compound  symmetry  system  method  remark  result
Cu<sub>3</sub>Lu<sub>5</sub>O<sub>12</sub>  P1  -  ML-DFT-HSE06  -  estimated min. direct gap 1.8 eV
DyMg<sub>2</sub>Ni  Cmcm  -  ML-DFT-r2SCAN  -  single-crystal elastic constant C66 38 GPa
Br<sub>2</sub>C<sub>6</sub>F<sub>3</sub>OSr  P2<sub>1</sub>/c  -  ML-r²SCAN+rVV10 shifted to the HSE06 gap  -  threshold energy for direct absorption of 1 per micrometer 3.7 eV
C<sub>20</sub>H<sub>23</sub>N<sub>3</sub>O<sub>6</sub>S<sub>2</sub>  P1  -  ML-r²SCAN+rVV10 shifted to the HSE06 gap  -  direct-transition absorption coefficient α(589 nm) 0 per μm
AmCs<sub>4</sub>Se<sub>4</sub>  C2/m  -  ML-DFT-HSE06  -  estimated min. direct gap 0.8 eV
CsErO<sub>8</sub>W<sub>2</sub>  P2/c  -  ML-r²SCAN shifted to the HSE06 gap  4f levels left out  estimated absorption onset relative to the band gap 0.15 eV
AgAu<sub>3</sub>Ba<sub>3</sub>Mg<sub>5</sub>Ni  Pnma  -  ML-DFT-r2SCAN  -  ε<sub>2</sub>^inter(5 eV) 3.4
LaSbSe2S2  P-1  -  ML-r²SCAN and r²SCAN+rVV10  -  sub-bandgap reflectance 0.22
AgBi<sub>5</sub>Se<sub>8</sub>  F-43m  -  ML-DFT-r2SCAN  -  energy offset of the second conduction band from the first 0.1 eV
BeGeLi<sub>2</sub>O<sub>4</sub>  Pc  -  ML-DFT-r2SCAN  -  r2SCAN gap without SOC 5.4 eV
Co<sub>3</sub>MnPd<sub>2</sub>  P6<sub>3</sub>/mmc  -  ML-DFT-r2SCAN  -  mean imaginary part of the interband dielectric function from 800 to 2500 nm 39
AlGaMgNi  Pm  -  ML-DFT-r2SCAN  -  minimum unscreened ħω_p over polarizations 4.6 eV
As<sub>2</sub>HoLi<sub>3</sub>O<sub>8</sub>(100)  P2<sub>1</sub>/m  from the bulk band edges  ML-DFT-HSE06  4f levels left out  electron affinity χ 1.8 eV
chalcopyrite AgGaTe<sub>2</sub>  -  -  ML-DFT-r2SCAN  -  single-crystal elastic constant C12 42 GPa
Ag<sub>3</sub>CsPr<sub>2</sub>Se<sub>5</sub>  Cmcm  -  ML-r²SCAN+rVV10 shifted to the HSE06 gap  -  refractive index n (λ → ∞) 2.7
NiVW<sub>2</sub>  F-43m  -  ML-DFT-r2SCAN  -  cohesive energy per atom with spin-orbit coupling (SOC) 6.1 eV atom⁻¹